Output of a DFT surrogate for known or invented materials.

stack of two LaSBr monolayers; ML-r²SCAN+rVV10 (remark: this method failed a lab check); work of adhesion (Wad): 0.275 J/m²